Surrogate-model predictions

## 3C-SiC (space group F-43m), Re_{C}-Va_{C}
ML-predicted HSE06 results
binding energy (positive if they attract) (Re_C(+2) + v_C(+2) → Re_C–v_C(+4)): -0.56 eV

## HfO2 (space group Pca21), C on O's site next to Sn on Hf's site
ML-estimated HSE06 results
binding energy (positive if they attract) (C_O(-2) + Sn_Hf(0) → C_O–Sn_Hf(-2)): 0.9 eV

## θ-Al2O3, C_{O}-C_{i}
ML-predicted HSE06 results
binding energy (positive if they attract) (C_O(-1) + C_i(-1) → C_O–C_i(-2)): 1.57 eV